Calculated results with some random noise added

With approximate r2SCAN, we obtain for Pt-site Co with an adjacent Pt vacancy in Pt (fcc) (remark: In r2SCAN the guest polarises the host, so that the supercell has 24 Bohr magnetons at the lowest form, and 20 at the saddle; The program warned of saddle_point at the lowest form or on the highest hop, so an electronic state may not be the lowest) an energy barrier for diffusion (excluding formation) (in all three dimensions) of 1.49 eV.

Calculations on interstitial Cl with charge +1 in Al2O3 [C2/m] (θ-phase) with approximate r2SCAN yield an activation energy for migration (along [0 1 0]) of 0.41 eV.

With approximate r2SCAN, we obtain for Zr interstitial [+2] in In0.5Ga0.5As, with In and Ga in alternate (001) planes (the real alloy is mostly random) a kinetic barrier to long-range diffusion (within the (0 0 1) plane) of 0.89 eV.

With approximate HSE06, we obtain for Ru_int in charge state +1 in YOF (rhombohedral, unpaired electrons: 1) (remark: The lowest form's or the saddle's largest moves, in the smaller cell and then in HSE06, add up to over 0.8 Å, so HSE06's value is less sure) an activation energy for migration (within the (0 0 1) plane) of 3.16 eV.

With approximate r2SCAN, we obtain for Au atom at an interstitial site [-1] in ZnTe (zinc-blende) an activation energy for migration (in all three dimensions) of 0.94 eV.

With approximate r2SCAN, we obtain for Br in interstitial configuration, q = -1 in zinc-blende GaSb (remark: In r2SCAN, at the highest saddle, a mostly filled level lies 0.26 eV above the host's conduction edge, so with that method's gap the defect may not hold this charge there) a diffusion barrier (in all three dimensions) of 0.43 eV.

Calculations on vacancy-assisted Sn on Ge sites (with V_Ge) in the -4 charge state in rutile GeO2 with approximate HSE06 yield a migration energy (along [0 0 1]) of 2.91 eV.

With approximate r2SCAN, we obtain for the +4 state of interstitial Zr atoms in ZnO (wurtzite) (remark: In r2SCAN another form that isn't compact lies up to 0.4 eV below the one that the barrier counts from) a migration barrier (within the (0 0 1) plane) of 1.31 eV.

With approximate HSE06, we obtain for Mg on interstitial sites in charge state +2 in ZnSe (zinc-blende) a migration barrier (in all three dimensions) of 0.72 eV.

Calculations on P atom at an interstitial site with charge +1 in SiC [F-43m] (3C, unpaired electrons: 2) with approximate r2SCAN (remark: If the spin changes on the way, to 0 unpaired electrons, the barrier in HSE06 could be as low as 2.20 eV) yield an energy barrier for diffusion (excluding formation) (in all three dimensions) of 2.58 eV.

Calculations on the +2 state of Ca on interstitial sites in wurtzite BeO with approximate r2SCAN (remark: r2SCAN's barrier changed by +0.30 eV from the smaller supercell to the larger, so it may not be converged in the cell's size) yield a migration barrier (within the (0 0 1) plane) of 1.93 eV.

With approximate r2SCAN, we obtain for the +2 state of mobile interstitial Pd in zircon, ZrSiO4 a rate-limiting migration barrier (along [0 0 1]) of 0.99 eV.

With approximate r2SCAN, we obtain for Pt(Ta) diffusing via V(Ta) in rock-salt TaC (remark: The search reached its limit of time before it had tried every likely hop, so a lower path is likelier than usual; The lowest form has the vacancy as far from the guest as the definition allows, so they may repel, and be kept together only by the definition) an energy barrier for diffusion (excluding formation) (in all three dimensions) of 4.02 eV.

With approximate HSE06, we obtain for S migration by the interstitial mechanism in In2O3 [Ia-3] (bixbyite, charge +2) a long-range migration barrier (in all three dimensions) of 1.57 eV.

With approximate r2SCAN, we obtain for Sb migration by the vacancy mechanism in AlAs [F-43m] (zinc-blende, on As's site, paired with a vacancy of As, charge +1) (remark: The lowest form's or the saddle's largest moves, in the smaller cell and then in HSE06, add up to over 0.8 Å, so HSE06's value is less sure) a migration enthalpy (in all three dimensions) of 2.88 eV.

Calculations on the -3 state of the Al_Ga-V_Ga pair in GaP [F-43m] (zinc-blende) with approximate r2SCAN yield a diffusion barrier (in all three dimensions) of 1.67 eV.